Al0.4375Ga0.5625Sb/In0.6875Al0.3125As0.375Sb0.625 heterojunction grown on CdSe(001)
functional: ML-HSE06 with spin–orbit coupling
remark: this method failed a lab check
electron barrier from the first layer into the second: -0.57 eV

CdS/InAs0.9375Sb0.0625 heterojunction grown on AlSb(001)
functional: ML-HSE06 with spin–orbit coupling
remark: this method failed a lab check
electron barrier from the first layer into the second: -0.41 eV

Zn0.4375Mg0.5625Se/Si0.09375Ge0.90625 heterojunction grown on InP(001)
functional: ML-HSE06 with spin–orbit coupling
remark: this method failed a lab check
electron barrier from the first layer into the second: -0.53 eV

GaAs/GaP heterojunction grown on GaP(110)
functional: ML-HSE06 with spin–orbit coupling
remark: this method failed a lab check
electron barrier from the first layer into the second: 0.27 eV

In0.3125Ga0.6875As/In0.4375Ga0.5625P heterojunction grown on GaAs(001)
functional: ML-HSE06 with spin–orbit coupling
remark: this method failed a lab check
electron barrier from the first layer into the second: 0.50 eV

In0.1875Al0.0625Ga0.75As/Ge heterojunction grown on GaAs(110)
functional: ML-HSE06 with spin–orbit coupling
remark: this method failed a lab check
electron barrier from the first layer into the second: 0.07 eV

In0.6875Ga0.3125As0.875Sb0.125/In0.875Al0.125As0.8125P0.1875 heterojunction grown on InP0.5625Sb0.4375(001)
functional: ML-HSE06 with spin–orbit coupling
remark: this method failed a lab check
electron barrier from the first layer into the second: 0.23 eV

In0.3125Al0.6875As/Al0.9375Ga0.0625As0.6875Sb0.3125 heterojunction grown on GaAs(001)
functional: ML-HSE06 with spin–orbit coupling
remark: this method failed a lab check
electron barrier from the first layer into the second: -0.13 eV

InAs0.5Sb0.5/In0.6875Ga0.3125Sb heterojunction grown on GaSb(001)
functional: ML-HSE06 with spin–orbit coupling
remark: this method failed a lab check
electron barrier from the first layer into the second: 0.44 eV

Zn0.4375Cd0.5625Se/Zn0.8125Mg0.1875S heterojunction grown on GaAs(001)
functional: ML-HSE06 with spin–orbit coupling
remark: this method failed a lab check
electron barrier from the first layer into the second: 0.76 eV

In0.25Al0.1875Ga0.5625As/GaAs0.0625Sb0.9375 on GaAs(110)
functional: ML-HSE06 with spin–orbit coupling
remark: this method failed a lab check
electron barrier from the first layer into the second: 0.00 eV

AlP0.5Sb0.5/In0.5Ga0.5As heterojunction grown on InP(001)
functional: ML-HSE06 with spin–orbit coupling
remark: this method failed a lab check
electron barrier from the first layer into the second: -0.60 eV